1. GeS$_{2}$ (Cmce): ML-rev-vdW-DF2 formation energy from the elements -0.30 eV per atom
2. Ba2La3YIn11Au2 (P-4): ML-DFT (r2SCAN) formation energy from the elements -0.63 eV per atom
3. Zr$_{2}$Ti$_{2}$Al (Cmmm): ML-DFT (r2SCAN) estimated bandgap 0.00 eV
4. Ga$_{22.6}$Y$_{20}$O$_{44.2}$N$_{13.2}$ glass: ML-r2SCAN+rVV10 (remark: a learned potential made the glass) ΔE$_{form}$ -2.50 eV per atom
5. gallium-germanium-tellurium-sulfur glass (32 at.% Ga, 10 at.% Ge, 15 at.% Te and 43 at.% S): an ML model of a learned potential volumetric mass density 3.92 g cm⁻³
6. CeCr2PN (Cmcm): ML-DFT (PBEsol) incompressibility 192 GPa
7. PrZnAsO (P4/nmm), (102)-oriented surface: ML-DFT (r2SCAN) surface energy per unit area 0.75 J m⁻²
8. Li$_{3}$Ca$_{3}$YMg$_{3}$Sc$_{2}$S$_{12}$ (Cm), (010)-oriented surface: ML-DFT (PBEsol) surface energy per unit area 0.70 J m⁻²
9. glassy iron-zirconium-tantalum-boron (52 at.% Fe, 7 at.% Zr, 6 at.% Ta and 35 at.% B): ML-DFT (r2SCAN) (remark: a learned potential made the glass; the modulus is about 15% above a fully relaxed glass's) modulus of elasticity 199 GPa
10. KCrOsO$_{6}$ (P312): ML-DFT (r2SCAN) hole effective mass 4.5 mₑ
11. Sc$_{4}$RuGa$_{3}$ (P4/mmm): ML-DFT (r2SCAN) estimated bandgap 0.00 eV
12. NaLaTa$_{2}$O$_{6}$ (Pmn2$_{1}$), (211)-oriented surface: ML-DFT (r2SCAN) surface energy per unit area 1.25 J m⁻²
13. Ag$_{4}$S (P$\bar{4}$2$_{1}$c), (112)-oriented surface: an ML model of the study of adsorption in HSE06 (starting from r2SCAN's structures) HSE06-calculated hydrogen adsorption energy ΔE_H 0.08 eV
14. WB contact to SiGe(001): ML-r2SCAN with HSE06 band edges (remark: this method failed a lab check) Schottky barrier to the conduction band 0.76 eV
15. Ho$_{4}$TiO$_{8}$ (C2/m): ML-DFT (r2SCAN) electronic part of the relative permittivity at the r²SCAN level 4.17
16. MnB2S4O16 (P21/c), neutral O vacancy, O-rich: ML-r2SCAN+U E$_{f}$ 2.46 eV